Approximate values from a learned model for real and hypothetical materials (not simulated directly)

K6CaBe2Sn3Se12 [P-4] by ML-r²SCAN -> IR intensity of the most intense mode 909 km/mol
Pd5Li3 [Cmmm] by ML-r²SCAN -> ħω_p,min 4.5 eV
HfFe2Si4NiAu8 [P3m1] by ML-r²SCAN -> magnitude of the spin polarization at the Fermi level 0 %
Rh4AlRu5 [P4/mmm] by ML-r²SCAN -> second-order elastic constant C66 150 GPa
TlH3 [R-3c] by ML-r²SCAN -> F_vib including zero-point energy at 600 K 22 meV atom⁻¹
Sc3CuSnS7 [P63], neutral vacancy on the S sublattice (VS), S-rich by ML-r²SCAN -> formation energy without structural relaxation 2.8 eV
ordered Rb1.5K0.5S [P-4m2] by ML-r2SCAN+rVV10 -> effective hole mass parallel to the ab plane 4 m0
Ti10Al3CuBi2O24 [C2] by ML-r²SCAN -> net magnetization 0.00 μB per atom